Approximate values from a learned model for possibly hypothetical materials.

Calculations on cubic PtBi (F-43m) with ML-r2SCAN+rVV10 yield an interband imaginary permittivity ε″ at 0.5 eV of 31.8.
With ML-r²SCAN, we obtain for cubic PdFe4Ga (F-43m) an interband imaginary permittivity ε″ at 0.5 eV of 64.
Calculations on hexagonal Zr3CuAl3Ge2 (P-62m) with ML-r²SCAN yield an interband imaginary permittivity ε″ at 0.5 eV of 60.
With ML-r²SCAN, we obtain for orthorhombic Ta3Mo2B2 (Cmmm) an interband imaginary permittivity ε″ at 0.5 eV of 56.
With ML-r²SCAN, we obtain for triclinic YScPt2Zn (P1) an interband imaginary permittivity ε″ at 0.5 eV of 77.
Calculations on Mg2ZrSc2Ni2Ru (Ama2) with ML-r²SCAN yield an interband imaginary permittivity ε″ at 0.5 eV of 83.
Calculations on tetragonal BaZrZn2 (P4/mmm) with ML-r²SCAN yield an interband imaginary permittivity ε″ at 0.5 eV of 37.6.
Calculations on orthorhombic ScPd2Ag2Al (Cmmm) with ML-r²SCAN yield an interband imaginary permittivity ε″ at 0.5 eV of 71.
Calculations on orthorhombic Sr2YCu4Si4 (Immm) with ML-r²SCAN yield an interband imaginary permittivity ε″ at 0.5 eV of 49.
Calculations on monoclinic Au7Zr3 (C2/m) with ML-r²SCAN yield an interband imaginary permittivity ε″ at 0.5 eV of 58.
Calculations on monoclinic Zn2InAg5SnAu2 (Cm) with ML-r²SCAN yield an interband imaginary permittivity ε″ at 0.5 eV of 97.
With ML-r²SCAN, we obtain for orthorhombic LaCa2 (Immm) an interband imaginary permittivity ε″ at 0.5 eV of 68.